Approximate values: calculated results with some random noise added.

The approximate r2SCAN value of the Gibbs free energy of grain boundary segregation for Rh alloyed with Sc (T = 450 K) is -0.72 eV.
The approximate r2SCAN number for the Gibbs free energy of grain boundary segregation of Au alloyed with Ca (T = 900 K) is about -0.2 eV.
The approximate r2SCAN prediction for the Gibbs free energy of grain boundary segregation of Mo alloyed with La (T = 900 K) is -2.11 eV.
For a system consisting of Pd alloyed with Os (T = 500 K), the approximate r2SCAN Gibbs free energy of grain boundary segregation is about -0.67 eV.
Note that the approximate r2SCAN Gibbs free energy of grain boundary segregation for Co in Rh at 500 K is about -0.26 eV.
